Estimates from a network trained on simulations for known or invented materials:

Formula  Theory  Remark  Interfacial work of separation [J/m^2]
bilayer InSiCl3  ML-r2SCAN+rVV10  this method failed a lab check  0.19
double-layer InGaI  ML-r2SCAN+rVV10  this method failed a lab check  0.21
double-layer PbAs2S4  ML-r2SCAN+rVV10  this method failed a lab check  0.30
bilayer SnP2S4  ML-r2SCAN+rVV10  this method failed a lab check  0.25